Estimates for ideal, clean interfaces

Compound	Theory	Remark	Work of separation [J/m²]
Ti$_{3}$Al(10$\bar{1}$0) [P6$_{3}$/mmc] on top of Hf(10$\bar{1}$1) [P6$_{3}$/mmc]	surrogate r²SCAN+rVV10	-	4
PdSb$_{2}$(100) [Pa$\bar{3}$] on top of Mg$_{2}$Ge(110) [Fm$\bar{3}$m]	surrogate r²SCAN+rVV10	this method failed a lab check: work of separation	1.22